## Ba3Sr2Br10 [R-3m]
ML-r2SCAN+rVV10 shifted to the HSE06 gap results
direct absorption edge (α = 1 μm⁻¹): 5.85 eV

## tetragonal Bi3Mo2O10Os [P42/mnm]
ML-DFT-r2SCAN results
DOS at EF: 0.191 per eV per atom

## monoclinic AlH2O10P3 [P21/c]
ML-r2SCAN with spin–orbit coupling results
r2SCAN band gap with spin-orbit coupling: 6.80 eV

## LaVPo2GeO10 [Pca21]
ML-DFT-r2SCAN results
saturation magnetisation μ_0M_s: 0.004 T